Neural-network predictions for real and hypothetical materials (not simulated directly):

When a HfGa2/AlN(0001) stack is calculated with ML-DFT (r2SCAN), the interfacial energy γ is 2.04 J/m2. When the (001) surface of Sr2PtAs2 (C2/m) is calculated with an ML model of the study of adsorption in HSE06 (starting from r²SCAN's structures), the adsorption energy E_ads of S at the HSE06 level is -1.21 eV. We ran ML-DFT (r2SCAN) on monoclinic Al7Ni4Ca3 (C2/m, No. 12) and found that its enthalpy of formation is -0.42 eV atom⁻¹. When a-HfSiZrOxNy (Hf:Si:Zr = 52:35:13, O:N = 68:32) is calculated with ML-r²SCAN+rVV10 (remark: a learned potential made the glass), the elastic modulus (E) is 141 GPa.